ML-r2SCAN+rVV10 gives tetragonal Zr2ZnIn3 [I-4m2, #119] a bulk modulus of 99 GPa.

ML-r²SCAN gives cubic PdSn3 [Im-3, #204] a formation energy of -0.20 eV/atom.

ML-r²SCAN gives the (1 3 0) surface plane of orthorhombic CSe2 [Cmce, #64] an ionization potential of 5.99 eV.

ML-DD-RSH-CAM gives a N atom occupying a Se lattice site (NSe) in triclinic TeSe [P1, #1] (remark: further charges may be stable) a transition level above valence band (0/-1) of 0.27 eV.

ML-r2SCAN+rVV10 gives a Cu3Au(111) contact to monolayer MoSSe (Se side down) a unrelaxed work of separation of 0.75 J/m².

ML-r2SCAN+rVV10, averaged at 300 K gives MgZnSi2P4 [I-4] a mean hole mass of 0.58 mₑ.

ML-r2SCAN with HSE06 band edges gives an interstitial H atom (H_{i}) in tetragonal CaZnAsF [P4/nmm, #129] (at the defect's most favorable μ limit) (remark: further charges may be stable) a formation energy with Fermi level in mid gap of 1.99 eV.

an ML model of a dielectric-dependent hybrid + SOC predicts that β-Al0.25In0.25Ga1.5O3/β-Al0.75In0.5Ga0.75O3 on β-Al1.5Ga0.5O3(010) (remark: this method failed a lab check) has an electron barrier from the first layer into the second of -0.09 eV.

ML-HSE06 + SOC gives the GaAs/Si1−xGex (x = 0.65625) interface, strained to GaAs (001) (remark: this method failed a lab check) a hole barrier from the first layer into the second of -0.31 eV.

ML-r²SCAN gives hexagonal Zr6AgSn2 [P-62m, #189] a formation energy of -0.36 eV/atom.

an ML model of a dielectric-dependent hybrid + SOC predicts that the β-Al0.25In0.25Ga1.5O3/β-(InxGa1−x)2O3 (x = 0.125) interface, strained to β-Al0.5In0.5GaO3 (010) (remark: this method failed a lab check) has a hole barrier from the first layer into the second of 0.05 eV.

ML-HSE06 predicts that the (10-10) surface plane of trigonal Hf2N2S [P-3m1, #164] (from the bulk band edges) has an ionization potential of 6.12 eV.

ML-r2SCAN with HSE06 band edges predicts that a Zr2Cu contact to Ge(001) (remark: this method failed a lab check) has an electron barrier of 0.43 eV.

ML-r2SCAN+rVV10 with HSE06 band edges gives Rh(001) on B-type pentoxide-structured Ta2O5(100) an electron barrier of 1.36 eV.

ML-HSE06 gives Ti(CO3)2 [P63/mmc] an electronic permittivity of 3.50.

ML-r2SCAN+rVV10 gives an IrO2(110) contact to monolayer MoSe2 a unrelaxed work of separation of 0.51 J/m².

ML-HSE06 predicts that the (0 0 1) surface plane of tetragonal BaCuSeF [P4/nmm, #129] (from the bulk band edges) has an ionization potential of 4.39 eV.

ML-r²SCAN gives the (1 1 0) surface plane of tetragonal KAs4F13 [I-4, #82] (from the bulk band edges) an ionization potential of 8.17 eV.

ML-PBEsol predicts that the (0 1 1) surface plane of orthorhombic K2CuNbS4 [Fddd, #70] has a surface energy of 0.16 J/m2.

ML-r2SCAN+rVV10 predicts that Se75Ag20Ga5 glass (remark: a learned potential made the glass) has a density of 5.46 g/cm³.

ML-r2SCAN+rVV10 with HSE06 band edges predicts that Ba(110) on γ-LiAlO2-structured LiAlO2(100) has an electron barrier of 0.71 eV.

ML-r²SCAN predicts that monoclinic BeFeS4 [P2_1/c, #14] has an electron effective mass of 1.18 m_e.

ML-r²SCAN gives monoclinic Si2O(BO3)2 [C2, #5] an estimated band gap of 6.47 eV.

ML-r2SCAN+rVV10 with HSE06 band edges predicts that a P vacancy (VP) in tetragonal Ba3NaAlSn2P6 [I4/m, #87] (at the defect's most favorable μ limit) (remark: further charges may be stable) has a formation energy with Fermi level in mid gap of 0.89 eV.